Estimated by a model fitted to DFT

estimated HSE06 run on polar orthorhombic HfO2 [Pca21], W on the Hf site next to W substituting for Hf finished: pair binding energy at total charge +4 = -0.26 eV
ML-predicted HSE06 run on Si-I, first-neighbour pair formed by the Co_i defect and one Cl atom in an interstitial position finished: binding energy when E_F lies at mid-gap = 0.01 eV
surrogate r2SCAN run on ZrO2, Mn(i) with charge 0, tetragonal finished: migration enthalpy = 1.57 eV
ML-HSE06 run on θ-Al2O3 [C2/m], As on the Al sublattice in the first coordination shell of an extra Na atom between lattice sites (remark: shallow levels aren't counted) finished: +1/-1 thermodynamic level (from VBM) = 5.01 eV
ML-predicted r2SCAN run on SiC [F-43m], sulfur migration by the interstitial mechanism, 3C, charge -2 finished: migration barrier = 1.9 eV
ML-predicted HSE06 run on β-Ga2O3, Mo at a Ga site next to an extra, interstitial Co atom (remark: shallow levels aren't counted) finished: transition level below conduction band (+3/+2) = 2.17 eV
surrogate HSE06 run on wurtzite GaN, complex of Sb on the Ga sublattice and O substituting for N at nearest-neighbour separation finished: defect-pair binding energy for O_N(+1) + Sb_Ga(+2) + e⁻ → O_N–Sb_Ga(+2) = -0.36 eV
estimated HSE06 run on α-quartz SiO2, N on O's site next to Te on O's site finished: energy released by the reaction N_O(+1) + Te_O(+2) → N_O–Te_O(+3) = 1.41 eV
estimated HSE06 run on zinc-blende InP, nearest-neighbor pair of an extra, interstitial nitrogen atom and a Li_i interstitial finished: binding energy (positive if they attract) (Fermi level at the conduction band's bottom) = 0.92 eV